These calculated values have been blurred a little, so none is exact

| Compound | Case | Method | Remark | Trap level E_t − E_v (-/2-) [eV] |
|---|---|---|---|---|
| α-Al₂O₃ | complex formed by carbon incorporated on the oxygen sublattice and carbon incorporated on the oxygen sublattice (C_O–C_O) | approximate HSE06 | a level of C_O–C_O may be missing | 5.08 |